lithium neptunium dysprosium selenide Li3NpDy2Se6 in C2/m
functional: ML-r²SCAN
volume per atom: 23.6 Å³/atom

InPbZr2 intermetallic in P1
functional: ML-r²SCAN
volume per atom: 23.7 Å³/atom